These calculated values have been blurred a little, so none is exact

At the approximate HSE06 level, a complex of S in place of one O atom and S on the O site in monoclinic HfO2 (P21/c) (remark: S_O–S_O(+6) may not be converged; the host may rearrange around S_O–S_O(+6); a level of S_O–S_O may be missing) shows a transition level above valence band (+6/+4) of 0.99 eV. According to approximate HSE06, the O_C-V_C pair in 3C-SiC has a CBM-referenced depth of ε(+3/+2) of 2.11 eV.